Machine-learning estimates, not calculations

monoclinic hafnium oxide, complex of a C dopant on an O site and an interstitial vanadium atom by estimated HSE06 -> E_bind (positive = bound) for neutral defects 3.79 eV
IGZO in P2/m, F-Nb pair (F_{O}–Nb_{In}), an ordered alloy by ML-estimated HSE06 -> E_bind (positive = bound) for F_{O}⁺¹ + Nb_{In}⁺² → (F_{O}–Nb_{In})⁺³ -0.61 eV
α-quartz SiO2 in P3221, Ag on Si's site next to S on O's site by estimated HSE06 -> E_bind (positive = bound) for Fermi energy at the valence band edge 6.92 eV
bixbyite In2O3 in Ia-3, Nb on In's site next to Ti on In's site by ML-HSE06 -> E_bind (positive = bound) for Nb_{In}⁺² + Ti_{In}⁺¹ → (Nb_{In}–Ti_{In})⁺³ -0.5 eV
θ-alumina in C2/m, Ga-Co pair (Ga_{Al}–Coᵢ) by ML-predicted HSE06 -> E_bind (positive = bound) for Ga_{Al}⁰ + Coᵢ⁰ → (Ga_{Al}–Coᵢ)⁰ 0.24 eV
wurtzite gallium nitride in P6₃mc, Be-Li pair (Beᵢ–Liᵢ) by ML-HSE06 -> E_bind (positive = bound) for neutral defects -0.13 eV
4H-silicon carbide, Ge-Ta pair (Ge_{C}–Ta_{C}) by ML-estimated HSE06 -> E_bind (positive = bound) for Ge_{C}⁰ + Ta_{C}⁰ → (Ge_{C}–Ta_{C})⁰ 0.1 eV
rutile SnO2 in P42/mnm, C on Sn's site next to Mg on Sn's site by ML-predicted HSE06 -> E_bind (positive = bound) for neutral defects 1.45 eV
2H-molybdenum disulfide in P6₃/mmc, Mg-Si pair (Mg_{Mo}–Si_{Mo}) by surrogate HSE06 -> E_bind (positive = bound) for Mg_{Mo}⁻¹ + Si_{Mo}⁰ → (Mg_{Mo}–Si_{Mo})⁻¹ 0.88 eV
ZB indium phosphide, B-C pair (B_{In}–C_{P}) by estimated HSE06 -> E_bind (positive = bound) for B_{In}⁰ + C_{P}⁻¹ + 3 h⁺ → (B_{In}–C_{P})⁺² -0.1 eV
diamond-cubic germanium in Fd3̄m, Be-Ge pair (Beᵢ–Geᵢ) by estimated HSE06 -> E_bind (positive = bound) for Fermi energy at the conduction band edge 1.55 eV
beta-silicon nitride in P6₃/m, B-Sn pair (B_{Si}–Sn_{Si}) by estimated HSE06 -> E_bind (positive = bound) for neutral defects 0.32 eV
zincite (zinc oxide), In-Ti pair (In_{Zn}–Ti_{Zn}) by ML-estimated HSE06 -> E_bind (positive = bound) for In_{Zn}⁺¹ + Ti_{Zn}⁺¹ → (In_{Zn}–Ti_{Zn})⁺² -0.46 eV
HZO in Pc, Sr-W pair (Sr_{Zr}–W_{Hf}), an ordered alloy by ML-estimated HSE06 -> E_bind (positive = bound) for Sr_{Zr}⁻² + W_{Hf}⁺² → (Sr_{Zr}–W_{Hf})⁰ 1.01 eV
diamond cubic silicon in Fd3̄m, Ti-Na pair (Ti_{Si}–Naᵢ) by surrogate HSE06 -> E_bind (positive = bound) for neutral defects 0.18 eV
hafnon (hafnium silicate), Nb-W pair (Nb_{Hf}–W_{Hf}) by ML-HSE06 -> E_bind (positive = bound) for Nb_{Hf}⁻¹ + W_{Hf}⁰ → (Nb_{Hf}–W_{Hf})⁻¹ 0.35 eV
rock salt magnesium oxide, Al-Zn pair (Al_{Mg}–Zn_{Mg}) by estimated HSE06 -> E_bind (positive = bound) for Al_{Mg}⁺¹ + Zn_{Mg}⁰ → (Al_{Mg}–Zn_{Mg})⁺¹ 0.07 eV
beta-Ga2O3 in C2/m, As on Ga's site next to Ge on Ga's site by ML-HSE06 -> E_bind (positive = bound) for As_{Ga}⁺² + Ge_{Ga}⁺¹ → (As_{Ga}–Ge_{Ga})⁺³ -0.66 eV
cubic Y2O3 in Ia-3, Hf on Y's site next to Mg on Y's site by ML-predicted HSE06 -> E_bind (positive = bound) for Fermi energy at the conduction band edge -0.04 eV
zinc-blende GaSb in F-43m, Nb on Ga's site next to interstitial Na by ML-estimated HSE06 -> E_bind (positive = bound) for neutral defects 0.14 eV
w-aluminum nitride, Cl-Be pair (Cl_{N}–Beᵢ) by surrogate HSE06 -> E_bind (positive = bound) for Cl_{N}⁺² + Beᵢ⁰ → (Cl_{N}–Beᵢ)⁺² 0.47 eV
rutile germanium dioxide, Sb-C pair (Sb_{Ge}–Cᵢ) by estimated HSE06 -> E_bind (positive = bound) for Sb_{Ge}⁺¹ + Cᵢ⁺¹ → (Sb_{Ge}–Cᵢ)⁺² -0.35 eV
wurtzite BeO in P63mc, B on Be's site next to N on O's site by surrogate HSE06 -> E_bind (positive = bound) for B_{Be}⁺¹ + N_{O}⁻¹ → (B_{Be}–N_{O})⁰ 2.09 eV
h-BN in P63/mmc, F on N's site next to interstitial Cl by ML-HSE06 -> E_bind (positive = bound) for F_{N}⁰ + Clᵢ⁻¹ → (F_{N}–Clᵢ)⁻¹ 2.27 eV
baddeleyite (zirconia), F-Te pair (F_{O}–Te_{O}) by ML-HSE06 -> E_bind (positive = bound) for F_{O}⁺¹ + Te_{O}⁺² → (F_{O}–Te_{O})⁺³ 0.05 eV
sinoite (disilicon dinitride oxide), F-K pair (F_{O}–Kᵢ) by surrogate HSE06 -> E_bind (positive = bound) for F_{O}⁻¹ + Kᵢ⁻¹ → (F_{O}–Kᵢ)⁻² -0.05 eV